Machine-learning estimates, not calculations

{"formula": "m-hafnium dioxide", "case": "La-on-Hf substitution next to Mn at an interstitial site (La_{Hf}–Mn_{i})", "xc": "surrogate HSE06", "pairing energy for La_{Hf}^1- + Mn_{i}^1+ → (La_{Hf}-Mn_{i})^0 (> 0 is attractive) [eV]": 0.58}